Estimates, from a fitted model

For each compound: ML-estimated high-frequency dielectric constant; ML-estimated formation energy [eV atom⁻¹]; ML-estimated Debye temperature [K]; ML-estimated volume per atom [Å^3]
PbSe0.75Te0.25 is 26 -0.46 168 29.9
Br3 N1 Rb6 is 3.0 -1.18 131 38.7
Be1 Hg2 Mg3 Te6 is 7.1 -0.61 174 30.8
PrNbO4 (praseodymium niobate) is 4.5 -3.39 391 13.57
Ag13 Cl5 Te4 is 6.9 -0.33 137 23.0
Mn1 S6 Sb2 [Cc] is 10 -0.37 222 22.3
Ca3MnTa2O9 is 4.2 -3.19 460 12.34
I2 Mo2 O9 is 5.1 -1.36 262 15.00